Hf3MnSi3 (space group C2/m) by ML-r2SCAN meta-GGA → electrical resistivity at 300 K 88 μΩ cm
PrMn2Si2C (space group P4/mmm) by ML-DFT (PBEsol) → electrical resistivity at 300 K 52 μΩ cm
orthorhombic HfSbAs<sub>2</sub> (space group Pmn2<sub>1</sub>) by ML-r2SCAN meta-GGA → electrical resistivity at 300 K 47 μΩ cm
tetragonal Pd<sub>5</sub>TlGe (space group P4/mmm) by ML-PBEsol+SOC → electrical resistivity at 300 K 9.1 μΩ cm
monoclinic Mn<sub>3</sub>Se<sub>4</sub> (space group C2/m) by ML-DFT (PBEsol) → electrical resistivity at 300 K 83 μΩ cm
monoclinic Ac<sub>3</sub>LaN (space group Cm) by ML-DFT (PBEsol) → electrical resistivity at 300 K 125 μΩ cm
tetragonal V<sub>5</sub>FeSi<sub>2</sub> (space group P-4m2) by ML-DFT (PBEsol) → electrical resistivity at 300 K 64 μΩ cm
orthorhombic YPtAl (space group Pnma) by ML-r2SCAN meta-GGA → electrical resistivity at 300 K 33.2 μΩ cm
rhombohedral Hf<sub>3</sub>N<sub>2</sub>H (space group R-3m) by ML-r2SCAN meta-GGA → electrical resistivity at 300 K 29.1 μΩ cm
NaNiGa2Al4 (space group P4/mmm) by ML-DFT (PBEsol) → electrical resistivity at 300 K 9.5 μΩ cm
rhombohedral TiNb<sub>2</sub>Cu<sub>2</sub>B<sub>3</sub> (space group R32) by ML-DFT (PBEsol) → electrical resistivity at 300 K 36.4 μΩ cm
trigonal Hf<sub>3</sub>Cd<sub>4</sub>B<sub>4</sub> (space group P-3m1) by ML-DFT (PBEsol) → electrical resistivity at 300 K 13.9 μΩ cm
W3Nb (space group P4/mmm) by ML-PBEsol+SOC → electrical resistivity at 300 K 4.9 μΩ cm
Zr<sub>2</sub>GaC MAX phase by ML-r2SCAN meta-GGA → electrical resistivity at 300 K 23.6 μΩ cm
Fe2HfS4 (space group C2/m) by ML-DFT (PBEsol) → electrical resistivity at 300 K 106 μΩ cm
monoclinic Ca<sub>5</sub>Y<sub>5</sub>Pt<sub>18</sub>Rh<sub>2</sub> (space group Cm) by ML-r2SCAN meta-GGA → electrical resistivity at 300 K 47 μΩ cm
tetragonal Nd<sub>2</sub>MgSi<sub>2</sub> (space group P4/mbm) by ML-r2SCAN meta-GGA → electrical resistivity at 300 K 47 μΩ cm
tetragonal YPd<sub>2</sub>Ge<sub>2</sub> (space group I4/mmm) by ML-r2SCAN meta-GGA → electrical resistivity at 300 K 20.5 μΩ cm
Mg2Cu3Ge (space group P63/mmc) by ML-r2SCAN meta-GGA → electrical resistivity at 300 K 8.7 μΩ cm
Ti3Sn2Sb (space group P-62m) by ML-r2SCAN meta-GGA → electrical resistivity at 300 K 52 μΩ cm
orthorhombic La<sub>5</sub>HfVSn<sub>3</sub>Ir (space group Cmcm) by ML-r2SCAN meta-GGA → electrical resistivity at 300 K 182 μΩ cm
tetragonal MgPd<sub>3</sub> (space group I4/mmm) by ML-r2SCAN meta-GGA → electrical resistivity at 300 K 19.7 μΩ cm
Sr2La6Ge3 (space group Fmmm) by ML-r2SCAN meta-GGA → electrical resistivity at 300 K 238 μΩ cm
trigonal BaFe<sub>12</sub>As<sub>6</sub> (space group P3m1) by ML-r2SCAN meta-GGA → electrical resistivity at 300 K 113 μΩ cm